# Learned estimates of DFT results for known or invented materials (not first-principles results)

| Formula | Symmetry | Case | Method | Remark | Result |
|---|---|---|---|---|---|
| La₃CrPd₁₂ | P4/mmm | - | ML-r2SCAN | - | ΔE_f -0.62 eV atom⁻¹ |
| CuPd(110) on TaN-ended Ta2N(11−21) (ε-Fe2N structure) | - | - | ML-r2SCAN+rVV10 | this method failed a lab check | interfacial cleavage energy 3.90 J/m^2 |
| Fm-3m PbS(100) on Pm-3m Ca3SnO(100) | - | - | ML-r2SCAN+rVV10 with HSE06 band edges | - | band offset VBM(PbS) − VBM(Ca₃SnO) -1.65 eV |
| a-Si₀.₉₅Ca₀.₀₅O₀.₀₈N₁.₂₅ | - | - | ML-r2SCAN+rVV10 | a learned potential made the glass | mass density (ρ) 3.00 g cm⁻³ |
| NaPaGeO5 | C2/c | (010) surface | ML-r2SCAN | - | E_surf 0.92 J/m^2 |
| SrSnTeO6 | P312 | F on O's site | ML-DD-RSH-CAM | further charges may be stable | (+/0) CTL above the VBM 5.32 eV |
| Co(IO₃)₃ | P6₃ | - | ML-r2SCAN+rVV10 | - | predicted bandgap energy 1.51 eV |
| AlN(0001)–ScSb interface | - | - | ML-r2SCAN with HSE06 band edges | this method failed a lab check | Schottky barrier to the conduction band 2.41 eV |
| PrFeTiO₅ | P1̄ | - | ML-HSE06 | - | high-frequency dielectric constant ε_∞ 4.81 |
| InGaP (56.25% In)/In₀.₇₅Al₀.₂₅As₀.₆₈₇₅P₀.₃₁₂₅ interface, pseudomorphic on Al₀.₃₇₅Ga₀.₆₂₅P(001) | - | - | ML-HSE06 + spin-orbit coupling | this method failed a lab check | band offset VBM(In₀.₅₆₂₅Ga₀.₄₃₇₅P) − VBM(In₀.₇₅Al₀.₂₅As₀.₆₈₇₅P₀.₃₁₂₅) -0.43 eV |
| ordered TiFeIrGa₀.₅Al₀.₅ | P4̄m2 | - | ML-r2SCAN | - | rigidity modulus 132 GPa |
| NaZnBi₆ | Amm2 | (011) surface plane | ML-r2SCAN | - | E_surf 0.28 J/m^2 |
| V3B4 | Immm | - | ML-r2SCAN | without LO-TO splitting | highest-frequency Γ mode without LO–TO splitting 890 cm-1 |
| Sr₂Pd₃O₈ | C2/m | - | ML-r2SCAN | without LO-TO splitting | highest-frequency Γ mode without LO–TO splitting 619 cm-1 |
| a-La₂O₃-HfO₂-Bi₂O₃ (molar ratio 46.6:47.3:6.1) | - | - | ML-r2SCAN | a learned potential made the glass | low-frequency dielectric constant 24.2 |
| a-SiO₂/a-HfO₂ heterostructure with a ternary oxide interlayer of 75 cation% Mo and 25 cation% Ge | - | - | ML-r2SCAN | a learned potential made the glass; this method failed a lab check; the HfO2 is largely crystalline | threshold-voltage change (ΔV_TH) -0.200 V |
| Zr₂PS | R3m | (011̄5) surface plane | ML-r2SCAN | - | E_surf 0.96 J/m^2 |
| a-SiO₂-B₂O₃-SnO₂-P₂O₅ (molar ratio 70.1:10.3:14.9:4.6) | - | - | ML-r2SCAN+rVV10 | a learned potential made the glass | formation energy per atom -2.65 eV atom⁻¹ |
| CdS0.1875Se0.8125/In0.75Ga0.25As0.75P0.25 on InP(110) | - | - | ML-HSE06 + spin-orbit coupling | this method failed a lab check | band offset CBM(In₀.₇₅Ga₀.₂₅As₀.₇₅P₀.₂₅) − CBM(CdS₀.₁₈₇₅Se₀.₈₁₂₅) 0.02 eV |
| InP/In0.1875Al0.0625Ga0.75As0.5Sb0.5 on Al0.125Ga0.875Sb(110) | - | - | ML-HSE06 + spin-orbit coupling | this method failed a lab check | band offset CBM(In₀.₁₈₇₅Al₀.₀₆₂₅Ga₀.₇₅As₀.₅Sb₀.₅) − CBM(InP) 0.10 eV |
| PaMo₂O₈ | Cm | - | ML-r2SCAN | - | conduction-band effective mass 2.9 m_0 |
| Mg3Ga4O9 | R3m | - | ML-r2SCAN | - | conduction-band effective mass 0.31 m_0 |
| Os on 6H-SiC(0001) | - | - | ML-r2SCAN | - | energy per unit interface area 2.00 J/m^2 |
| Ag5Ge3BiSb4S7 | Pm-3m | - | ML-r2SCAN | - | bulk modulus K 64 GPa |
| CsCr3O8 | P-3m1 | - | ML-r2SCAN+U | - | conduction-band effective mass 5.4 m_0 |
| a-Nb₂O₅-La₂O₃ (molar ratio 87:13) | - | - | ML-r2SCAN | a learned potential made the glass | low-frequency dielectric constant 23.7 |
| CuBaTe₂ | P4/nmm | - | ML-r2SCAN+rVV10 | - | bulk modulus K 40.6 GPa |
| ZnN₂C₂ | Pnnm | (011) surface plane, from the bulk band edges | ML-r2SCAN | - | E_vac − E_VBM 7.47 eV |
| Ge(100)–Hf₂Ga₃ interface | - | - | ML-r2SCAN with HSE06 band edges | this method failed a lab check | Schottky barrier to the conduction band 0.48 eV |
| Ru₂Rh₄Pd | R3̄m | - | ML-r2SCAN | - | ω_p 7.08 eV |
| Mg₅Zn₆Cd₈Se₃S₁₆ | C2 | - | ML-r2SCAN and r2SCAN+rVV10 | - | high-frequency dielectric constant ε_∞ 5.06 |
| Mn₃Co₂Ni₂AgIr | P4 | - | ML-r2SCAN | - | ω_p 4.12 eV |